Estimated by a model fitted to DFT

Task: estimate the surrogate HSE06 result for the Br_O-C_Al pair in α-Al2O3 (remark: shallow levels aren't counted).
Answer: +2/+1 charge-state transition energy above the VBM 4.19 eV

Q: What does estimated HSE06 give for a nearest-neighbor pair of a manganese interstitial and an indium atom occupying a hafnium site in monoclinic HfO2 (remark: shallow levels aren't counted)?
A: The thermodynamic +4/+3 level above the valence band is 0.9 eV.

Q: What does ML-HSE06 give for Lu on Zr's site next to interstitial F in monoclinic ZrO2 (remark: shallow levels aren't counted)?
A: The transition level above valence band (-1/-2) is 1.56 eV.